Q: What does ML-r²SCAN, quasi-harmonic to first order give for intermetallic RhPd$_{2}$Ga$_{8}$ (space group C2/m)?
A: The average linear CTE at 300 K (r2SCAN) is 15.4 ×10⁻⁶ K⁻¹.

Q: What does ML-HSE06 + SOC give for the GaAsSb (Sb content 56.25%)–InAlAs (In content 50%) heterointerface on InAs$_{0.4375}$P$_{0.5625}$(110) (remark: this method failed a lab check)?
A: The valence band discontinuity ΔE$_{v}$ (positive if higher in GaAs$_{0.4375}$Sb$_{0.5625}$) is 0.68 eV.

Task: estimate the ML-r²SCAN+rVV10 with HSE06 band edges result for the α-Pt$_{2}$Si(101)/hexagonal GaN(0001)B contact, fit 4 (remark: this method failed a lab check).
Answer: Schottky barrier to the conduction band 1.32 eV

Q: What does ML-r2SCAN give for ZnGeTe$_{2}$O$_{9}$ (space group C2)?
A: The ε$_{s}$ is 10.8.

Task: estimate the ML-r2SCAN result for the zirconium bismuth hydride Zr$_{5}$Bi$_{2}$H$_{4}$ (space group Cm).
Answer: bulk modulus 102 GPa

Task: estimate the ML-r2SCAN result for the (001) surface of C8H18Cd2Cl4N2O6 (space group P21/c).
Answer: surface formation energy 0.19 J/m²

Task: estimate the ML-r²SCAN+U result for LiSb(PO4)2 (space group C2/m).
Answer: G 43.3 GPa

Q: What does ML-r²SCAN, quasi-harmonic to first order give for GaTiSbO6 (space group P42nm)?
A: The average linear CTE at 300 K (r2SCAN) is 5.4 ×10⁻⁶ K⁻¹.

Q: What does ML-PBEsol give for Ti$_{29}$Al$_{6}$Si$_{2}$C$_{4}$ (space group Cm)?
A: The G is 62 GPa.

Q: What does ML-r²SCAN+rVV10 with HSE06 band edges give for P4/nmm NdOCl(001) on Pm-3m BaSnO3(100), fit 3 (remark: 4f levels left out)?
A: The valence band discontinuity ΔE$_{v}$ (positive if higher in NdOCl) is -1.84 eV.

Q: What does ML-r2SCAN give for amorphous Si$_{0.83}$Mg$_{0.17}$O$_{x}$N$_{y}$ (N/(N+O) = 0.77) (remark: a learned potential made the glass)?
A: The static dielectric constant is 8.6.

Task: estimate the ML-r2SCAN result for Cd2Ge2As3N (space group C2).
Answer: bulk resistivity at room temperature 55 micro-ohm cm

Task: estimate the ML model of the study of a defect (r²SCAN, against HSE06's band edges) result for a Ba dopant on a K site in H9 K2 Mg3 Rb1 (space group R-3m) (remark: further charges may be stable).
Answer: ΔH$_{f}$ of the defect at E$_{F}$ = E$_{VBM}$ + E$_{g}$/2 in its most favorable growth limit -0.42 eV

Task: estimate the ML-r2SCAN result for the Au$_{2}$Pb–GaSb(110) interface.
Answer: interface energy E$_{int}$ 0.34 J/m²

Q: What does an ML model of the study of adsorption in HSE06 (starting from r²SCAN's structures) give for the (100) surface of Dy5Si2BO13 (space group Pm)?
A: The CO adsorption energy (HSE06) is -0.38 eV.

Task: estimate the ML-r2SCAN result for the scandium tungsten nitride Sc$_{2}$WN$_{4}$ (space group P2$_{1}$/m).
Answer: predicted energy band gap 1.61 eV